A fitted model's guesses for materials that may not exist

Formula & Space group & Functional & Remark & Result \\
\hline
Ba6Te2BiSe3 & Immm & ML-DFT (r2SCAN) & - & smallest principal plasma frequency 0.9 eV \\
RbHSeO4 & P21/c & ML-r²SCAN shifted to the HSE06 gap & - & predicted absorption onset relative to the band gap 0.69 eV \\
Ba3SrPd & R3 & ML-DFT (r2SCAN) & - & Fermi velocity vF (rms) 2.4 ×10⁵ m/s \\
Ac2ZnP2O & Amm2 & ML-r²SCAN+SOC & - & r2SCAN+SOC band gap 0.6 eV \\
BeZnFe4O8 & P1 & ML-hybrid DFT (HSE06) & - & electronic polarizability 19 Å³ per formula unit \\
BaAuSi3 & I4mm & ML-DFT (r2SCAN) & - & ρ0λ product 20 ×10⁻¹⁶ Ω m² \\
RbTlCaF4 & I4mm & ML-DFT (r2SCAN) & - & total intensity of the IR-active modes 1726 km/mol \\
Sm2Ti2O7 & C2/m & ML-DFT (r2SCAN) & - & minimum phonon thermal conductivity 1.0 W/m·K \\
Tb6Cr2Si3Mo & I4/mmm & ML-DFT (r2SCAN) & 4f moments left out & magnetization M 0.00 Bohr magnetons per atom \\
Cu2SnAs & R-3m & ML-DFT (r2SCAN) & - & imaginary dielectric function ε2(633 nm) 20 \\
Cd2InBr6 & P42/mnm & ML-r²SCAN+rVV10 & - & magnetization M 0.00 Bohr magnetons per atom \\
TlSe3 & C2 & ML-r²SCAN+rVV10 and r²SCAN & - & maximum piezoelectric energy-harvesting figure of merit (FOM) 3.7 GPa \\
CuAu3Pt4 & I4/mmm & ML-DFT (r2SCAN) & - & current spin polarization 14 % \\
Rb2RaAs2O6 & P1 & ML-r²SCAN shifted to the HSE06 gap & - & constringence 38 \\
Cu8SnSi3S12 & P1 & ML-HSEsol & - & magnetization M 0.00 Bohr magnetons per atom \\
Cs5H3F2 & I-4 & ML-r²SCAN+SOC & - & spin-splitting coefficient αVB 0.079 eV Å \\